Machine-learning estimates, not calculations

crystal  method  remark  work of separation [J/m²]
film of cubic FeNi3(110) on chalcopyrite AgAlTe2(110)  ML-r2SCAN+rVV10  this method failed a lab check: work of separation  2.15
film of tetragonal Mn2Au(103) on orthorhombic Pd7Se4(110)  ML-r2SCAN+rVV10  -  2.48
film of monoclinic Bi2Se3O10(100) on TiO2(112) [I4_1/amd]  ML-r2SCAN+rVV10  -  0.78
TiN(001)/Si-terminated A15-type Mo3Si(110)  ML-r2SCAN+rVV10  this method has passed no lab check, and failed one on pairs that react  1.75
film of tetragonal TaTe4(100) on hexagonal Pt2Ge(10-11)  ML-r2SCAN+rVV10  -  1.37
film of CsCl-type TmTl(110) on rhombohedral LaCuO3(10-14)  ML-r2SCAN+rVV10  -  4.27
film of tetragonal Hf3Si2(110) on monoclinic MgWO4(110)  ML-r2SCAN+rVV10  this method failed a lab check: work of separation  2.67
Immm Ti3B4(001) on F-43m ZnSe(110)  ML-r2SCAN+rVV10  this method failed a lab check: work of separation  1.62
film of cubic BaNbO3(110) on orthorhombic SrV2O6(001)  ML-r2SCAN+rVV10  this method failed a lab check: work of separation  1.22
film of cubic ScSe(100) on orthorhombic Y3Ge5(010)  ML-r2SCAN+rVV10  -  0.97
P-421m BaSe3(100) on F-43m ZnTe(111)B  ML-r2SCAN+rVV10  -  0.55
Au(001)/Sn-terminated 211 MAX-type Zr2SnC(0001)  ML-r2SCAN+rVV10  this method has passed no lab check, and failed one on pairs that react  2.35
film of cubic SrPd2(100) on tetragonal SrWO4(001)  ML-r2SCAN+rVV10  this method failed a lab check: work of separation  1.03
film of cubic HfRu(111) on orthorhombic YGe3(001)  ML-r2SCAN+rVV10  -  3.61
film of fcc Al(111) on orthorhombic Cu2SnTe3(101)  ML-r2SCAN+rVV10  -  1.1
film of cubic Laves phase PrPt2(110) on cubic AlAs(110)  ML-r2SCAN+rVV10  this method failed a lab check: work of separation  1.95
film of PbFCl-type BaHCl(001) on tetragonal K2PtCl4(001)  ML-r2SCAN+rVV10  -  0.12
film of monoclinic MgWO4(110) on monoclinic HfS3(001)  ML-r2SCAN+rVV10  -  0.34
film of fcc Ni(110) on η′-Cu6Sn5(100)  ML-r2SCAN+rVV10  -  3.34
Pnnm RuSb2(010) on R-3 CaSnO3(01-12)  ML-r2SCAN+rVV10  -  0.75
film of hexagonal NbB2(10-11) on zinc-blende ZnTe(110)  ML-r2SCAN+rVV10  this method failed a lab check: work of separation  0.91
film of cubic LaZn(111) on L12 NbIr3(100)  ML-r2SCAN+rVV10  -  3.96
film of hexagonal La(0001) on bcc Nb(110)  ML-r2SCAN+rVV10  -  2.73
film of cubic TaC(100) on rhombohedral Ba3As2O8(01-12)  ML-r2SCAN+rVV10  this method failed a lab check: work of separation  0.9
film of FeB-type ZrGe(001) on orthorhombic NbB(111)  ML-r2SCAN+rVV10  -  3.13
film of hexagonal AlB2(10-12) on monoclinic Ta2Te3(20-1)  ML-r2SCAN+rVV10  -  0.7
Fm-3m Rh(110) on I4/mcm CoSn2(110)  ML-r2SCAN+rVV10  -  3.72
I4/mcm CoSn2(101) on P63/mmc Cr2AlC(10-10)  ML-r2SCAN+rVV10  -  1.83
film of cubic C(111) on tetragonal PrOI(001)  ML-r2SCAN+rVV10  -  0.35
film of orthorhombic VB(010) on bcc Mo(110)  ML-r2SCAN+rVV10  -  6.05
film of fcc Co(110) on trigonal TiSe2(0001)  ML-r2SCAN+rVV10  -  1.41
film of zircon-type GdVO4(110) on rhombohedral LiRhO2(0001)  ML-r2SCAN+rVV10  -  0.75